- Ba1 O8 P2 Zn2 in #19, for T = 300 K: ML-r²SCAN lattice thermal conductivity κ$_{pure}$ of isotopically pure material 0.99 W/(m·K)
- amorphous SiS (atomic ratio Si:S = 28:72): ML-r²SCAN with HSE06's shift (remark: a learned potential made the glass; this method failed a lab check) estimated E$_{g}$ (Tauc) 3.34 eV
- Ga2 Nd2 O3 P2 in #15, for T = 300 K: ML-r²SCAN lattice thermal conductivity κ$_{pure}$ of isotopically pure material 4.9 W/(m·K)
- CaLaGeBO6 in R-3: ML-r²SCAN B$_{0}$ 151 GPa